# Approximate values from a learned model for real and hypothetical materials (not first-principles results)

ML-r2SCAN+rVV10 run on α-W(100) on LaGa2(0001) finished: ΔΦ (W relative to LaGa2) = -0.05 eV
ML-r2SCAN run on orthorhombic C2CoLa (space group Amm2) finished: ferromagnetic stabilization energy relative to the lowest competing magnetic order = -4 meV per magnetic atom